Within ML-r2SCAN+rVV10 with HSE06 band edges, the ZnSe(110) (F-43m)/CaCd2Sb2(0001) (P-3m1) interface is found to have a valence offset (film less substrate) of -1.48 eV.